Estimates for ideal, clean interfaces

- TaTe4(100)/Os(0001): ML-predicted r2SCAN+rVV10 work of separation per unit area 1.61 J m-2
- NbPd3(112)/SiO2(101) (P4_12_12): ML-predicted r2SCAN+rVV10 (remark: this method failed a lab check: work of separation) work of separation per unit area 2.69 J m-2
- Ta5N6(0001)/WB2(0001): ML-predicted r2SCAN+rVV10 work of separation per unit area 3.51 J m-2
- rhombohedral Ga2O3(10-11)/TiS3(10-1): ML-predicted r2SCAN+rVV10 work of separation per unit area 0.64 J m-2
- YB4(100)/β-Co(110): ML-predicted r2SCAN+rVV10 work of separation per unit area 2.38 J m-2
- NiGe(101)/Ru(0001): ML-predicted r2SCAN+rVV10 work of separation per unit area 3.97 J m-2
- P63/mmc Sc2O2S(0001) on R-3 NaBiO3(0001): ML-predicted r2SCAN+rVV10 work of separation per unit area 0.59 J m-2
- TaRu(110)/Mg4Ta2O9(0001): ML-predicted r2SCAN+rVV10 (remark: this method failed a lab check: work of separation) work of separation per unit area 1.44 J m-2
- Er(10-11)/HfRu(110): ML-predicted r2SCAN+rVV10 work of separation per unit area 3.33 J m-2
- YRh2(111)/ScPt(111): ML-predicted r2SCAN+rVV10 work of separation per unit area 3.3 J m-2
- PtTe(0001)/YCu5(10-10): ML-predicted r2SCAN+rVV10 work of separation per unit area 1.76 J m-2
- Ru-ended RuSi(111) (caesium chloride structure)/Sr(111) interface: ML-predicted r2SCAN+rVV10 (remark: this method has passed no lab check, and failed one on pairs that react) interface separation energy 2.51 J m-2